Surrogate-model predictions

Within ML-estimated HSE06, the B$_{Si}$–Ca$_{Si}$ center in quartz (silicon(IV) oxide) [#154] is found to have a pair binding energy for E$_F$ = E$_v$ + E$_g$/2 (isolated defects minus complex) of -0.32 eV.
B on Ge's site next to C on Ge's site in alpha-quartz GeO2 [P3121] was studied in ML-HSE06, where its pair binding energy for B$_{Ge}$ (q = 0) + C$_{Ge}$ (q = 0) -> (B$_{Ge}$-C$_{Ge}$) (q = 0) (isolated defects minus complex) equals 0.73 eV.
Ge on Ga's site next to Se on P's site in zinc-blende GaP [F-43m] was studied in estimated HSE06, where its pair binding energy for Ge$_{Ga}$ (q = +1) + Se$_{P}$ (q = +1) -> (Ge$_{Ga}$-Se$_{P}$) (q = +2) (isolated defects minus complex) equals -0.59 eV.
The B$_{Si}$–Re$_{Zr}$ center in tetragonal zirconium(IV) silicate [#141] was studied in ML-predicted HSE06, where its pair binding energy for E$_F$ = E$_v$ + E$_g$/2 (isolated defects minus complex) equals 0.51 eV.
Within estimated HSE06, the Ca$_{Hf}$–Ta$_{Hf}$ center in ferroelectric orthorhombic hafnium(IV) oxide is found to have a pair binding energy for Ca$_{Hf}$ (q = -2) + Ta$_{Hf}$ (q = +1) -> (Ca$_{Hf}$-Ta$_{Hf}$) (q = -1) (isolated defects minus complex) of 0.51 eV.
The Fe$_{Si}$–N$_{O}$ center in sinoite (disilicon dinitride oxide) was studied in ML-estimated HSE06, where its pair binding energy for Fe$_{Si}$ (q = 0) + N$_{O}$ (q = +1) -> (Fe$_{Si}$-N$_{O}$) (q = +1) (isolated defects minus complex) equals 1.42 eV.
Within estimated HSE06, the Ga$_{Si}$–Fe$_{i}$ center in 4H-carborundum is found to have a pair binding energy for neutral pair from neutral constituents (isolated defects minus complex) of 2.63 eV.
The Mg$_{La}$–Y$_{La}$ center in hexagonal lanthanum sesquioxide [#164] was studied in surrogate HSE06, where its pair binding energy for Mg$_{La}$ (q = +1) + Y$_{La}$ (q = 0) -> (Mg$_{La}$-Y$_{La}$) (q = +1) (isolated defects minus complex) equals 0.31 eV.